compound; method; remark; modulus of elasticity in tension [GPa]
a-Cr-B-Co (14 at.% B and 10 at.% Co, balance Cr); ML-DFT-r2SCAN; "a learned potential made the glass; the modulus is about 15% above a fully relaxed glass's"; 154
melt-quenched amorphous B-Sr-O (cation ratio B:Sr = 81:19); ML-r2SCAN+rVV10; a learned potential made the glass; 48.9